Estimated by a model fitted to DFT

Crystal; Method; Remark; Interfacial work of separation [J/m2]
hexagonal YSi2(11-20)/orthorhombic Cu2ZnSiS4(010); surrogate r²SCAN+rVV10; this method failed a lab check: work of separation; 0.76
orthorhombic YGe(010)/hexagonal Ru(10-10); surrogate r²SCAN+rVV10; -; 4.06
tetragonal CuAl2(211)/cubic TiN(100); surrogate r²SCAN+rVV10; -; 1.45
cubic ErMg(111)/cubic Si(111); surrogate r²SCAN+rVV10; this method failed a lab check: work of separation; 3.19